Estimated by a model fitted to DFT

Compound  Method  Remark  Result
Al3Sc(111) on PtSi(210) (MnP structure)  ML-predicted r²SCAN+rVV10  this method has passed no lab check, and failed one on pairs that react  separation work 2.5 J/m2
cubic RuSi(110) on tetragonal AgInS2(110)  ML-predicted r²SCAN+rVV10  -  ideal work of separation (W_sep) 1.6 J/m2
C15 LuIr2(100) on cubic Nb3Ge(110)  ML-predicted r²SCAN+rVV10  -  ideal work of separation (W_sep) 5.4 J/m2
fcc Au(111) on cubic Cs2GeF6(111)  ML-predicted r²SCAN+rVV10  this method failed a lab check: work of separation  ideal work of separation (W_sep) 0.3 J/m2
Pm-3m PrHg(111) on R-3m B6O(0001)  ML-predicted r²SCAN+rVV10  this method failed a lab check: work of separation  ideal work of separation (W_sep) 3.3 J/m2
hexagonal SrAgP(10-10) on wurtz-stannite Cu2CdSiSe4(010)  ML-predicted r²SCAN+rVV10  -  ideal work of separation (W_sep) 0.5 J/m2
I4/m Hf5Te4(110) on R3m InSe(0001)  ML-predicted r²SCAN+rVV10  this method failed a lab check: work of separation  ideal work of separation (W_sep) 0.5 J/m2
rhombohedral InSe(0001) on rhombohedral B(11-20)  ML-predicted r²SCAN+rVV10  -  ideal work of separation (W_sep) 1.3 J/m2
cubic DyH2(111) on monoclinic Ni3Sn4(001)  ML-predicted r²SCAN+rVV10  -  ideal work of separation (W_sep) 1.7 J/m2
tetragonal Zr2Si(001) on tetragonal MoSi2(001)  ML-predicted r²SCAN+rVV10  -  ideal work of separation (W_sep) 4.3 J/m2
cubic LaNi2(100) on rhombohedral NaHF2(11-20)  ML-predicted r²SCAN+rVV10  this method failed a lab check: work of separation  ideal work of separation (W_sep) 0.8 J/m2
bcc Ra(110) on trigonal SiO2(10-10)  ML-predicted r²SCAN+rVV10  this method failed a lab check: work of separation  ideal work of separation (W_sep) 2.6 J/m2
Al2O3(100) (β-gallia structure)/Sc(0001) interface  ML-predicted r²SCAN+rVV10  this method failed a lab check: a work of adhesion's change between two substrates  separation work 1.4 J/m2
L12 VIr3(111) on C15 YPt2(111)  ML-predicted r²SCAN+rVV10  -  ideal work of separation (W_sep) 4.3 J/m2
monoclinic Ni5Ge3(110) on tetragonal Pd4S(100)  ML-predicted r²SCAN+rVV10  -  ideal work of separation (W_sep) 3.5 J/m2
Cmcm BaPd(111) on R-3m Ca2PI(10-14)  ML-predicted r²SCAN+rVV10  this method failed a lab check: work of separation  ideal work of separation (W_sep) 0.7 J/m2
trigonal ZrTe2(0001) on hexagonal Ni3N(0001)  ML-predicted r²SCAN+rVV10  -  ideal work of separation (W_sep) 1.5 J/m2
W2B(101) (CuAl2 structure)/RuAl(110) interface  ML-predicted r²SCAN+rVV10  this method has passed no lab check, and failed one on pairs that react  separation work 4.8 J/m2
bcc Nb(111) on hexagonal Dy(0001)  ML-predicted r²SCAN+rVV10  -  ideal work of separation (W_sep) 3.1 J/m2
cubic DyH2(111) on cubic ZrN(100)  ML-predicted r²SCAN+rVV10  -  ideal work of separation (W_sep) 1.7 J/m2
Pnma CoB(110) on I4/mmm Ba2ZrO4(001)  ML-predicted r²SCAN+rVV10  this method failed a lab check: work of separation  ideal work of separation (W_sep) 1.1 J/m2
Fm-3m ScSb(100) on Pnnm CaBr2(100)  ML-predicted r²SCAN+rVV10  this method failed a lab check: work of separation  ideal work of separation (W_sep) 0.5 J/m2
anti-ThCr2Si2-type Gd2BiO2(001) on orthorhombic Ba3P4(010)  ML-predicted r²SCAN+rVV10  this method failed a lab check: work of separation  ideal work of separation (W_sep) 1.6 J/m2
cubic Mo3Si(100) on fcc Pt(111)  ML-predicted r²SCAN+rVV10  -  ideal work of separation (W_sep) 4.8 J/m2
tetragonal YB4(100) on hexagonal NbSi2(0001)  ML-predicted r²SCAN+rVV10  -  ideal work of separation (W_sep) 2.6 J/m2
I41/amd WB(001) on C2/m Zn2V2O7(021)  ML-predicted r²SCAN+rVV10  this method failed a lab check: work of separation  ideal work of separation (W_sep) 0.9 J/m2
CrB-type TaB(010) on fluorite-type NiSi2(111)  ML-predicted r²SCAN+rVV10  -  ideal work of separation (W_sep) 4.4 J/m2
TaN(11-20) [P-6m2] on orthorhombic HfTe5(021)  ML-predicted r²SCAN+rVV10  -  ideal work of separation (W_sep) 1.5 J/m2
cubic Ir(111) on bcc Ta(110)  ML-predicted r²SCAN+rVV10  -  ideal work of separation (W_sep) 6.3 J/m2
Nb-terminated NbB2(0001) (aluminium diboride structure)/Ni(111) interface  ML-predicted r²SCAN+rVV10  this method has passed no lab check, and failed one on pairs that react  separation work 5.3 J/m2
fcc Cu(110) on stannite Ag2ZnSnS4(103)  ML-predicted r²SCAN+rVV10  this method failed a lab check: work of separation  ideal work of separation (W_sep) 1.8 J/m2
GaPO4(01−12) (berlinite structure)/Pd(001) interface  ML-predicted r²SCAN+rVV10  this method failed a lab check: a work of adhesion's change between two substrates  separation work 1 J/m2